Estimated by a model fitted to DFT

surrogate HSE06 predicts that the C_Hf-W_Hf pair in polar orthorhombic HfO2 has a binding energy (positive if they attract) (between neutral defects) of 0.63 eV.

estimated HSE06 gives K occupying one Si site adjacent to the As_Si substitutional defect in 4H-SiC in P63mc a fixed-charge binding energy (q = -1) of 1.01 eV.